Estimates for ideal, clean interfaces

[ML-estimated r²SCAN+rVV10] MAX-phase Ti2GaN(0001)/cubic GaP(100) (remark: this method failed a lab check: work of separation): work of separation per unit area = 3.45 J/m^2
[ML-estimated r²SCAN+rVV10] V(110)/OsO2(101) (remark: this method has passed no lab check, and failed one on pairs that react): interface separation energy = 5.8 J/m^2
[ML-estimated r²SCAN+rVV10] Mn5Si3-type Ti5Si3(10-10)/orthorhombic K2S3(010) (remark: this method failed a lab check: work of separation): work of separation per unit area = 3.54 J/m^2
[ML-estimated r²SCAN+rVV10] CsCl-type HoRh(111)/orthorhombic TiSi(001): work of separation per unit area = 3.37 J/m^2
[ML-estimated r²SCAN+rVV10] tetragonal TiAl3(001)/hexagonal Ru(10-11): work of separation per unit area = 5.22 J/m^2
[ML-estimated r²SCAN+rVV10] P-31c Ti6O(10-10) on P212121 BeO2H2(011) (remark: this method failed a lab check: work of separation): work of separation per unit area = 1.05 J/m^2
[ML-estimated r²SCAN+rVV10] rhombohedral Pt3Te4(0001)/tetragonal WSi2(110): work of separation per unit area = 1.33 J/m^2
[ML-estimated r²SCAN+rVV10] P4/mmm CoPt(001) on Pm-3m LaPb3(100): work of separation per unit area = 2.88 J/m^2
[ML-estimated r²SCAN+rVV10] La(111)/MoB(110) (remark: this method has passed no lab check, and failed one on pairs that react): interface separation energy = 3.06 J/m^2
[ML-estimated r²SCAN+rVV10] hexagonal YCu5(0001)/trigonal Mg4Ta2O9(0001) (remark: this method failed a lab check: work of separation): work of separation per unit area = 1.49 J/m^2
[ML-estimated r²SCAN+rVV10] Pm-3m YMg(100) on P63/mmc ScTe(10-11): work of separation per unit area = 1.64 J/m^2
[ML-estimated r²SCAN+rVV10] Ba(110)/rutile-type GeO2(101) (remark: this method failed a lab check: a work of adhesion's change between two substrates): interface separation energy = 2.73 J/m^2